Approximate values from a learned model for possibly hypothetical materials (not simulated directly).

## Nb₅Sb₄–β-Ga₂O₃(100) interface
ML-r²SCAN with HSE06 band edges results
remark: this method failed a lab check
hole injection barrier: 3.71 eV

## AlRuO₃ in R-3
ML-r²SCAN+rVV10 results
electron density-of-states effective mass: 9.7 m₀

## MnCo₂NiN in P4/mmm
ML-r²SCAN results
V/N: 10.5 Å3/atom

## LaSi3 in R-3m
ML-r²SCAN results
zero-point energy: 39.1 meV atom⁻¹

## Os2SnSi3 in C2221, at 300 K
ML-r²SCAN results
constant-volume heat capacity: 2.35 MJ/(m³ K)

## Cu(001)–Sr-terminated SrMoO₃(001) interface
ML-r²SCAN+rVV10 results
metal–substrate distance: 2.91 Å

## ScAlIn₁₀Ir₂ in P-43m
ML-r²SCAN results
reflectivity at 650 nm: 62.3 %

## Sn₂SrI₆ in R-3m
ML-r²SCAN+rVV10 results
electron effective mass in the ab plane: 0.286 m₀

## Fe₄Pt₁₉Rh₇W₃ in P4₂/mnm
ML-r²SCAN results
universal anisotropy index (5G_V/GR + KV/KR − 6): 0.285

## NiCoPrO₄ in Cc, calculated at 300 K
ML-r²SCAN+U results
frequency below which phonons contribute 90% of κL: 242 1/cm

## BaLa₂MgIn₁₂Ag₂ in Imma
ML-r²SCAN results
ε1 at 633 nm: -14.6

## Ni₂HgO₄ in Pbcm
ML-r²SCAN results
net magnetic moment μ: 0.051 μ_B/atom

## FeTe₂O₆ in P-31m, calculated at 300 K
ML-r²SCAN results
lattice component of thermal conductivity (κl): 5.1 W/m-K

## KRa₂Al₂Zn₂ClO₁₁ in P-1
ML-r²SCAN + spin-orbit coupling results
magnitude of the conduction-band spin splitting: 0.0 meV

## LaMg16Ga16Pd7 in R-3
ML-r²SCAN results
E_coh: 3.04 eV/atom

## Lu3In7Co7SiB2 in C2/m
ML-r²SCAN results
ρλ product along the best axis: 20.4 ×10⁻¹⁶ Ω m²

## perovskite NdScO₃
ML-r²SCAN results
isochoric specific heat capacity (298 K): 0.420 J/(g K)

## Sc6RuPd in I4/mmm
ML-r²SCAN results
remark: probably metallic, and in good metals electrons carry most of the heat
κL,min: 0.794 W/m-K

## KPu4Mg3O16 in P42212
ML-HSE results
magnetic energy difference ΔE = E_other − EFM (lowest-energy other order): 0 meV per magnetic atom

## CuAgBa in P6₃/mmc
ML-vdW-DF3-opt2 results
net magnetic moment μ: 0.000 μ_B/atom

## SrGePoO in P4/nmm
ML-r²SCAN+rVV10 results
E_form (SOC): -1.49 eV/atom

## Y₃NiPt₂Ge₃ in P-62m
ML-r²SCAN results
vm: 2.90 km s⁻¹

## BaLaY₃Si₃O₁₃ in Aea2
ML-r²SCAN results
electron density-of-states effective mass: 5.4 m₀

## TbY₂Sb₂AsS₂ in Cm
ML-r²SCAN+rVV10 results
universal anisotropy index (5G_V/GR + KV/KR − 6): 0.59